Machine-learning estimates for known or invented materials (not simulated directly)

When MnFe3Te4 (Cm) (at 300 K) is calculated with ML-DFT-r2SCAN, the LTC along the c-axis is 3.1 W m-1 K-1.